Task: estimate the ML-r2SCAN meta-GGA result for Ti<sub>2</sub>Ga/AlN (10-10).
Answer: interfacial energy per unit area (γ<sub>int</sub>) 1.8 J m⁻²

Task: estimate the ML-r2SCAN meta-GGA result for the a-HfO<sub>2</sub>–crystalline Au<sub>3</sub>Nb interface (remark: a learned potential made the glass; this method failed a lab check).
Answer: EWF 4.4 eV

Task: estimate the ML-r2SCAN meta-GGA result for GaCuPt [P3m1].
Answer: intraband plasma frequency 7.2 eV

Q: What does ML-r2SCAN+rVV10 give for glassy S-Se-Pb (18 at.% Se and 17 at.% Pb, balance S) (remark: a learned potential made the glass)?
A: The ΔE<sub>form</sub> is 0.0 eV/atom.

Task: estimate the ML-r2SCAN+rVV10 with HSE06 band edges result for the SmSF (001)/CrSi<sub>2</sub> (10-10) interface (remark: 4f levels left out).
Answer: valence band offset of SmSF with respect to CrSi<sub>2</sub> -2.0 eV

Q: What does ML-r2SCAN+rVV10 give for CsO (010) on top of SbI<sub>3</sub> (0001) (remark: this method failed a lab check)?
A: The ideal work of separation is 0.3 J m⁻².

Task: estimate the ML-HSE06 + SOC result for In0.375Al0.625P/Zn0.8125Mg0.1875S0.6875Te0.3125 on GaAs(110) (remark: this method failed a lab check).
Answer: valence band offset of In<sub>0.375</sub>Al<sub>0.625</sub>P with respect to Zn<sub>0.8125</sub>Mg<sub>0.1875</sub>S<sub>0.6875</sub>Te<sub>0.3125</sub> 0.0 eV

Task: estimate the ML-r2SCAN meta-GGA result for CuRh<sub>2</sub>Mg<sub>3</sub> [Cmmm].
Answer: intraband plasma frequency 5.0 eV